Values estimated by a neural network for materials that may not exist (not simulated directly)

We ran an ML model of a learned potential on a-Si₂₉.₈Mg₃.₁Al₁.₇O₆₅.₃ and found that its density is 2.24 g/cm³.

When amorphous Sc70Si30 oxide is calculated with an ML model of a learned potential, the density is 3.40 g/cm³.

When amorphous gallium-germanium-tellurium (56 at.% Ga, 35 at.% Ge and 9 at.% Te) is calculated with an ML model of a learned potential, the density is 4.91 g/cm³.

When amorphous Si80Al13Y7 oxynitride with 14% N is calculated with an ML model of a learned potential, the density is 2.60 g/cm³.

When a-Ge₂₉.₁Al₅.₉Ti₁.₈O₄₈N₁₅.₂ is calculated with an ML model of a learned potential, the density is 3.63 g/cm³.

When amorphous Ga13Si6Te81 is calculated with an ML model of a learned potential, the density is 5.32 g/cm³.

We ran an ML model of a learned potential on amorphous Si70Sc25Sr5 oxide and found that its density is 2.63 g/cm³.

We ran an ML model of a learned potential on a-La₁₈.₃Si₁₃.₄Al₅.₆O₆₂.₇ and found that its density is 4.61 g/cm³.